Rough figures, taken from calculations and perturbed at random

approximate DFT-HSE06 run on polar orthorhombic HfO2 (space group Pca2_1), aluminum replacing hafnium next to fluorine replacing oxygen (remark: the host may rearrange around Al_Hf–F_O(+2)) finished: (+/2+) defect level above the top of the valence band = 0.52 eV